Estimated by a model fitted to DFT

ML-estimated HSE06 predicts that substitutional P on the O site and one Hf atom in place of a host Al atom side by side in theta-Al2O3 has a pair binding energy at total charge 0 of 0.94 eV.

surrogate r2SCAN predicts that the Ta_Si-V_Si pair in the -2 charge state in silicon has a long-range migration barrier of 1.97 eV.

ML-predicted HSE06 predicts that a single Zn atom replacing Si with S at a site normally held by N as its nearest neighbour in Si2N2O (space group Cmc21) has a defect-pair binding energy for S_N(+1) + Zn_Si(-2) → S_N–Zn_Si(-1) of 2.34 eV.

estimated HSE06 gives the Fe_In-Si_O pair in bixbyite In2O3 an energy released by the reaction Fe_In(0) + Si_O(+1) → Fe_In–Si_O(+1) of 1.91 eV.

ML-HSE06 gives the Ge_W-Na_i pair in 2H-WSe2 (space group P63/mmc) a binding energy of the pair in charge state 0 of 0.44 eV.

surrogate HSE06 predicts that Nb on the Si site next to a missing Si atom in hafnon, HfSiO4 (remark: shallow levels aren't counted) has a transition level above valence band (-3/-4) of 5.9 eV.

ML-predicted HSE06 gives Mn at a site normally held by In adjacent to a single P vacancy in zinc-blende InP (space group F-43m) a neutral complex dissociation energy of 1.56 eV.

surrogate HSE06 gives P on Hf's site next to S on O's site in HfO2 (space group Pca21) a E_B (neutral) of 1.33 eV.

ML-HSE06 gives the nearest-neighbour configuration of the V_Si defect and an extra Co atom between lattice sites in zircon (ZrSiO4) an association energy for v_Si(-1) + Co_i(+2) → v_Si–Co_i(+1) of 3.9 eV.

ML-r2SCAN gives Hf on Ta moving with a neighbouring V_Ta in TaC (rock-salt) a migration barrier of 4.87 eV.

surrogate HSE06 predicts that one Be atom in place of a host Si atom and substitutional Pt on the Si site on neighbouring sites in 3C-SiC (remark: shallow levels aren't counted) has a thermodynamic charge transition level (+1/0) from the valence band of 0.25 eV.

ML-predicted HSE06 predicts that a Mg_B substitution beside a Hf_B substitution in zinc-blende BAs has a pair binding energy at total charge 0 of 0.41 eV.

ML-predicted HSE06 gives B on Si's site next to Fe on Si's site in α-quartz SiO2 a binding energy, neutral complex from neutral partners of 1.06 eV.

estimated HSE06 gives Be on Ti's site next to Nb on Ti's site in rutile TiO2 (remark: shallow levels aren't counted) a -1/-2 thermodynamic level below the CBM of 0.16 eV.

surrogate HSE06 gives Te on O's site next to a vacancy of In in InGaZnO4 (space group P2/m) (an ordered alloy) a neutral complex dissociation energy of 4.42 eV.

ML-predicted HSE predicts that a complex of a vanadium interstitial and a Hf-for-Zr substitution in monoclinic O₂Zr (space group #14) (remark: shallow levels aren't counted) has a (+2/+3) defect level above the top of the valence band of 2.31 eV.